monoclinic Ca3Sn2P4 (space group P2_1/c), Te incorporated on the P sublattice (Te_P) by ML-DD-RSH-CAM (remark: further charges may be stable) → trap level E_t − E_v (1+/0) 1.32 eV
orthorhombic Cs3IO5 (space group Cmcm), C incorporated on the O sublattice (C_O) by ML-HSE06 (remark: further charges may be stable) → trap level E_t − E_v (1+/0) 2.33 eV
monoclinic Sr3Ga2P4 (space group C2/c), P monovacancy (V_P) by ML-DD-RSH-CAM (remark: further charges may be stable) → trap level E_t − E_v (1+/0) 0.99 eV
triclinic ordered CaZr0.5Ti0.5AuO5 (space group P-1), O monovacancy (V_O) by ML-DD-RSH-CAM (remark: further charges may be stable) → trap level E_t − E_v (1+/0) 1.73 eV
rhombohedral AgFeO2 (space group R-3m), O self-interstitial (O_i) by ML-r2SCAN with HSE06 band edges (remark: further charges may be stable) → trap level E_t − E_v (1+/0) 0.80 eV
rhombohedral MgAl2GeO6 (space group R-3), Ti incorporated on the Al sublattice (Ti_Al) by ML-r2SCAN with HSE06 band edges (remark: further charges may be stable) → trap level E_t − E_v (1+/0) 4.33 eV
orthorhombic Cr3InO6 (space group Cmc2_1), Cr on the In site (Cr_In) by ML-r2SCAN with HSE06 band edges (remark: further charges may be stable) → trap level E_t − E_v (1+/0) 1.14 eV
tetragonal AgGaS2 (space group I-42d), Sc incorporated on the Ag sublattice (Sc_Ag) by ML-r2SCAN with HSE06 band edges (remark: further charges may be stable) → trap level E_t − E_v (1+/0) 2.08 eV
orthorhombic CaSnO3, Sm incorporated on the Ca sublattice (Sm_Ca) by ML-HSE06 (remark: further charges may be stable; 4f levels left out) → trap level E_t − E_v (1+/0) 4.19 eV
YAsO4 (space group I41/amd), F on O's site by ML-HSE06 (remark: further charges may be stable) → trap level E_t − E_v (1+/0) 3.57 eV
orthorhombic Cd2ZnSe3 (space group Imm2), Ti incorporated on the Zn sublattice (Ti_Zn) by ML-HSE06 (remark: further charges may be stable) → trap level E_t − E_v (1+/0) 1.43 eV
monoclinic CaMgSi2O6 (space group C2/c), N incorporated on the O sublattice (N_O) by ML-DD-RSH-CAM (remark: further charges may be stable) → trap level E_t − E_v (1+/0) 2.85 eV